Read every value below as a machine-learned estimate of what the stated method would give, not as a calculation or measurement. Some random noise has been added.

For reference, the ML-predicted HSE binding energy E_b (energy cost of separating the pair) for neutral pair from neutral constituents for the V_Si–Br_C center in 3C-SiC is about 6.0 eV.
Based on ML-predicted HSE, the binding energy of the complex (positive if bound) for neutral defects for Cl on O's site next to Cr on Ti's site in tetragonal SrTiO3 (I4/mcm) is estimated at 3.2 eV.
According to ML-predicted r²SCAN, the relaxed interfacial work of separation for W(110) on orthorhombic perovskite-type CaZrO3(001) with H at 10.9 atoms per nm² between them (remark: not checked against measurements) equals about 1.1 J/m2.
Question: For the yttrium-copper pair (Y_Si–Cu_Si) in Si, what is the binding energy of the complex for neutral pair from neutral constituents (isolated defects minus complex) in ML-predicted HSE? Answer: 1.9 eV.
Within ML-predicted r²SCAN, the relaxed separation energy per unit area for an interface holding 1.2e15 atoms/cm² of F between Tl(0001) and lithium niobate-type LiTaO3(10-10) (remark: not checked against measurements) comes to 0.5 J/m2.
The ML-predicted HSE result for the binding energy (positive if they attract) (between neutral defects) of a defect pair of Re substituting for Zn and an interstitial S atom in B4 zinc monoxide is 3.28 eV.
The ML-predicted r²SCAN data give the relaxed work of adhesion for NiAl(110) on TiO2-terminated cubic perovskite-type SrTiO3(001) with a sheet density of 1.1e15 S atoms per cm² where the two meet (remark: not checked against measurements) as 0.1 J/m2.
